# Properties predicted by machine learning (not calculations)

When Sc2CoIr (space group Fm-3m) is calculated with ML-r2SCAN meta-GGA, the atomization energy per atom with SOC is 5.52 eV atom⁻¹. When Cs2CuCrS4 (space group P-43m) is calculated with ML-r2SCAN+rVV10, the atomization energy per atom with SOC is 3.69 eV atom⁻¹. We ran ML-r2SCAN meta-GGA on TlMnF3 (space group R3c) and found that its atomization energy per atom with SOC is 3.94 eV atom⁻¹. We ran ML-r2SCAN meta-GGA on Sr3KCu2F9 (space group P-3m1) and found that its atomization energy per atom with SOC is 4.61 eV atom⁻¹. We ran ML-r2SCAN meta-GGA on LaPtGa4Ge2 (space group R-3m) and found that its atomization energy per atom with SOC is 4.05 eV atom⁻¹. When Rb3PdTe (space group P21/m) is calculated with ML-r2SCAN+rVV10, the atomization energy per atom with SOC is 2.42 eV atom⁻¹. When HfUS (space group P3m1) is calculated with ML-r2SCAN meta-GGA, the atomization energy per atom with SOC is 5.76 eV atom⁻¹. When Sc2MgAu4Sn (space group P4/m) is calculated with ML-r2SCAN meta-GGA, the atomization energy per atom with SOC is 4.08 eV atom⁻¹. When Cs2SnSe3 (space group Cc) is calculated with ML-r2SCAN+rVV10, the atomization energy per atom with SOC is 3.17 eV atom⁻¹. We ran ML-r2SCAN+rVV10 on Tl5S2Cl (space group I4/mcm) and found that its atomization energy per atom with SOC is 2.57 eV atom⁻¹. When Tb2YCu3P4 (space group P-4m2) is calculated with ML-r2SCAN meta-GGA, the atomization energy per atom with SOC is 4.86 eV atom⁻¹. When Zn2Fe5Sb4Rh5 (space group Pbam) is calculated with ML-r2SCAN meta-GGA, the atomization energy per atom with SOC is 4.08 eV atom⁻¹.